# Predictions of a model fitted to DFT for materials that may not exist (not first-principles results)

Compound & Symmetry & Functional & Result \\
\hline
MgBAsO$_{5}$ & P2$_{1}$/c & ML-PBEsol & Young's modulus 194 GPa \\
AlIn$_{4}$Ag$_{3}$Ba$_{2}$ & P$\bar{4}$m2 & ML-r²SCAN & energy width ΔE of the hyperbolic window 0.000 eV \\